Estimates, from a fitted model

Columns: ML-estimated band-gap energy [electron volts]; ML-estimated polycrystalline bulk modulus [gigapascals]; ML-estimated formation enthalpy per atom [eV/atom]; ML-estimated thermal conductivity κ [W/(m K)]; ML-estimated shear modulus [GPa]
Yb6EuNi6O16 2.75, 164, -2.66, 4.5, 73
Br3DyHg3Sb2 1.35, 26.4, -0.83, 0.57, 11.5
rhombohedral TiBeO3 (R-3c, rhombohedral) 3.72, 195, -3.18, 10, 119
SrKF3 10.26, 43.7, -3.69, 3.2, 22.8
Ag2CdSnS4 1.82, 51, -0.43, 1.0, 15.1
Ba4Sb3S8Br 2.07, 31.3, -1.45, 0.70, 17.1
CdAgPSe4 2.00, 36.6, -0.34, 0.70, 15.6
MgIn2Te3.92S0.08 1.53, 26.6, -0.59, 1.3, 13.2
Na2Cd3(GeS4)2 2.87, 32.7, -0.82, 1.2, 14.0
thallic sulfide (Tl2S3) 1.67, 23.9, -0.24, 0.74, 10.0
Ti0.0515Zr0.9785Se2 1.00, 36.2, -1.49, 4.7, 23.2
CdO0.2S0.8 2.16, 65, -0.84, 4.7, 17.3
Na0.91Cu0.09In5S8 2.08, 63, -0.81, 2.0, 21.4
Cs2SI6 1.59, 12.3, -0.74, 0.52, 6.1
magnesium germanium arsenide (MgGeAs2) 1.49, 63, -0.34, 8, 27.4
LuIn3Sn3Hg12S24 1.76, 45.5, -0.50, 0.65, 17.4